Machine-learning estimates, not calculations

Task: estimate the surrogate r2SCAN+rVV10 result for Mo5Ge3(101) on a trigonal GeO2(10-10) substrate (remark: this method failed a lab check: work of separation).
Answer: work per unit area to separate the interface into two free surfaces 3.23 J m-2

Q: What does surrogate r2SCAN+rVV10 give for Nb5B6(010) on a Na2Se(110) substrate (remark: this method failed a lab check: work of separation)?
A: The work per unit area to separate the interface into two free surfaces is 1.22 J m-2.

Q: What does surrogate r2SCAN+rVV10 give for Rh(100) on a NdPt2(110) substrate?
A: The work per unit area to separate the interface into two free surfaces is 3.92 J m-2.

Q: What does surrogate r2SCAN+rVV10 give for ScNi2(111) on a SrF2(111) substrate (remark: this method failed a lab check: work of separation)?
A: The work per unit area to separate the interface into two free surfaces is 0.78 J m-2.

Task: estimate the surrogate r2SCAN+rVV10 result for PtSi(101) on a Cu(111) substrate.
Answer: work per unit area to separate the interface into two free surfaces 3.01 J m-2

Q: What does surrogate r2SCAN+rVV10 give for TaGe2(10-11) on a LuMg(100) substrate?
A: The work per unit area to separate the interface into two free surfaces is 3.46 J m-2.

Q: What does surrogate r2SCAN+rVV10 give for Mo2C(101) on a Nb3Pt(111) substrate?
A: The work per unit area to separate the interface into two free surfaces is 5.23 J m-2.

Q: What does surrogate r2SCAN+rVV10 give for P63/mmc Zr2InN(0001) on P63/mmc Tc(10-11)?
A: The work per unit area to separate the interface into two free surfaces is 4.99 J m-2.